Estimated by a model fitted to DFT

Formula  Theory  Remark  Result
C2/m TiO(20-1) on Immm V3B4(001)  ML-predicted r²SCAN+rVV10  -  work per unit area to separate the interface into two free surfaces 5.6 J m⁻²
I-42d ZnGeP2(100) on P4/nmm SmSF(001)  ML-predicted r²SCAN+rVV10  -  work per unit area to separate the interface into two free surfaces 0.7 J m⁻²
film of BaTiO3(100) [P4mm] on InS(100) [Pnnm]  ML-predicted r²SCAN+rVV10  -  work per unit area to separate the interface into two free surfaces 0.4 J m⁻²
Mg(0001) on top of BaO-terminated BaTiO3(001) (cubic perovskite structure)  ML-predicted r²SCAN+rVV10  this method failed a lab check: a work of adhesion's change between two substrates  reversible work per unit area to separate the interface into two free surfaces 0.4 J m⁻²
film of PtTe(0001) [R-3m] on Li2CeP2(0001) [P-3m1]  ML-predicted r²SCAN+rVV10  this method failed a lab check: work of separation  work per unit area to separate the interface into two free surfaces 0.7 J m⁻²
film of BAs(110) [F-43m] on IrSb3(110) [Im-3]  ML-predicted r²SCAN+rVV10  -  work per unit area to separate the interface into two free surfaces 1.6 J m⁻²
film of Cu3Al(100) [Pmmn] on MoP(10-11) [P-6m2]  ML-predicted r²SCAN+rVV10  -  work per unit area to separate the interface into two free surfaces 3.2 J m⁻²
P213 CoSi(100) on Cmc21 BaZnF4(010)  ML-predicted r²SCAN+rVV10  this method failed a lab check: work of separation  work per unit area to separate the interface into two free surfaces 0.5 J m⁻²